Machine-learning estimates (not calculations):

Calculations on Ca$_{3}$Mg$_{7}$Pd$_{4}$ in No. 12 with ML-r2SCAN meta-GGA yield a CIELAB lightness of 90.7. With ML-r2SCAN meta-GGA, we obtain for HfZnGa$_{10}$Mo in No. 12 a CIELAB lightness of 83.6. With ML-r2SCAN meta-GGA, we obtain for Ni$_{2}$Al$_{6}$Au in No. 12 a CIELAB lightness of 81.5. With ML-r2SCAN meta-GGA, we obtain for Ti$_{2}$Ni$_{9}$Rh in No. 123 a CIELAB lightness of 84.7.